Estimated by a model fitted to DFT

Crystal  Method  Remark  Ideal work of separation (W_sep) [J/m2]
cubic YPt3(111) grown on monoclinic ScAl3N4(010) [wurtzite (11-20)]  surrogate r2SCAN+rVV10  this method failed a lab check: work of separation  2.14
P42/mnm TiO2(100) on Fm-3m KCl(100)  surrogate r2SCAN+rVV10  -  0.36
bcc Na(110) grown on α-Ti2Se(010)  surrogate r2SCAN+rVV10  -  1.04
cubic Fe(100) grown on AlB2-type YSi2(11-20)  surrogate r2SCAN+rVV10  -  3.5
Fm-3m SrO(100) on I-42d CuBSe2(110)  surrogate r2SCAN+rVV10  -  0.35
monoclinic B4C(010) grown on cubic KCl(100)  surrogate r2SCAN+rVV10  -  0.3
cubic PdCu3(100) grown on cubic Fe3O4(100)  surrogate r2SCAN+rVV10  -  1.71
trigonal Co2AlSi2(01-11) grown on hexagonal Zn(0001)  surrogate r2SCAN+rVV10  -  1.88